# Machine-learning estimates for possibly hypothetical materials (not simulated directly)

Formula & Space group & Case & Theory & Remark & Result \\
\hline
amorphous Ge$_{27}$Sb$_{23}$Te$_{50}$ (at.%) & - & - & ML-r2SCAN+rVV10 & a learned potential made the glass & formation energy 0.06 eV/atom \\
ScAlO3 & Pnma & Co on Sc's site & ML-HSE & further charges may be stable & transition level above valence band (0/-1) 2.04 eV \\
KNa$_2$Sr$_2$AgO$_4$ & P2$_1$ & - & ML-r²SCAN & - & mean electron effective mass 0.67 m_e \\
K2TiW3O12 & R-3m & neutral Ti vacancy, Ti-rich & ML-r²SCAN & - & formation energy 14.10 eV \\